Within ML-r²SCAN+rVV10, Pd(001) on top of Co-terminated CoSi(111) (remark: this method failed a lab check) is found to have an ideal work of separation of 4.01 J m-2. Nb(110) on top of Mo2N(101) was studied in ML-r²SCAN+rVV10 (remark: this method failed a lab check), where its ideal work of separation equals 4.64 J m-2. Al3Sc(111) on GeO2(110) (rutile structure) was studied in ML-r²SCAN+rVV10 (remark: this method failed a lab check), where its ideal work of separation equals 1.79 J m-2. CuPd(110) on KMgF3(110) (cubic perovskite structure) was studied in ML-r²SCAN+rVV10 (remark: this method failed a lab check), where its ideal work of separation equals 0.58 J m-2. Al(111) on YAlO3(001) (orthorhombic perovskite structure) was studied in ML-r²SCAN+rVV10 (remark: this method failed a lab check), where its ideal work of separation equals 1.31 J m-2. Within ML-r²SCAN+rVV10, Al(001) on top of Ti-terminated Ti2SnC(0001) (remark: this method failed a lab check) is found to have an ideal work of separation of 3.96 J m-2. Within ML-r²SCAN+rVV10, Bi(0001) on top of Na2O(110) (remark: this method failed a lab check) is found to have an ideal work of separation of 0.56 J m-2. Mg(0001) on top of AlN(11−20) was studied in ML-r²SCAN+rVV10 (remark: this method failed a lab check), where its ideal work of separation equals 1.25 J m-2.